Surrogate-model predictions for known or invented materials (not calculations).

1. PbPoS3 [R3c]: ML-r²SCAN+rVV10 CBM effective mass 0.51 m_e
2. crystalline TaZrN$_{2}$/amorphous hafnium oxide stack: ML-r²SCAN (remark: a learned potential made the glass) unrelaxed work of separation 1.23 J/m²